Properties predicted by machine learning for materials that may not exist (not calculations):

crystal & symmetry & case & method & remark & result \\
\hline
Ti2Al9 & P21/c & Al and Ti on each other's sites, charge: 0 & ML-r2SCAN meta-GGA & - & energy to exchange two nearby atoms 1.40 eV \\
crystalline TaZrN$_{2}$ electrode on Al$_{2}$O$_{3}$ & - & - & ML-r2SCAN meta-GGA & a learned potential made the glass; this method failed a lab check & effective work function 4.53 eV \\
WCrCo2B2 & Pmn21 & - & ML-r2SCAN meta-GGA & - & plasma frequency 1.93 eV \\
BaThTe$_{3}$(101) surface & Pnma & - & an ML model of the study of adsorption in HSE06+D4 (starting from r²SCAN's structures) & - & adsorption energy of CO by HSE06+D4 -0.59 eV \\
Si$_{0.45}$Al$_{0.42}$Mg$_{0.13}$O$_{1.66}$ glass & - & - & ML-r²SCAN+rVV10 & a learned potential made the glass & density 2.68 g/cm³ \\
NaSr7MnMo7O32 & P-4 & - & ML-HSE06 hybrid DFT & - & predicted band gap 2.46 eV \\
Cd$_{0.25}$Zn$_{0.75}$S$_{0.5625}$Te$_{0.4375}$/Mg$_{0.9375}$Cd$_{0.0625}$Se heterojunction on ZnTe(001) & - & - & ML-HSE06 with spin–orbit coupling & this method failed a lab check & hole barrier from the first layer into the second 1.19 eV \\
BeHf$_{2}$Fe & Cmcm & - & ML-r2SCAN meta-GGA & - & formation energy -0.06 eV per atom \\
Ta$_{2}$CuAs & P2$_{1}$/m & - & ML-r2SCAN meta-GGA & - & plasma frequency 2.77 eV \\
B$_{0.8}$Na$_{0.2}$O$_{1.3}$ glass & - & - & ML-r²SCAN+rVV10 & a learned potential made the glass & Young's modulus 38.8 GPa \\
Pt$_{9}$In$_{17}$Cd(10$\bar{1}$1) surface & R3m & - & ML-r2SCAN meta-GGA & - & surface energy 0.85 J/m² \\
Ga$_{0.75}$Al$_{0.25}$As/AlAs heterojunction on GaAs(001) & - & - & ML-HSE06 with spin–orbit coupling & this method failed a lab check & electron barrier from the first layer into the second -0.10 eV \\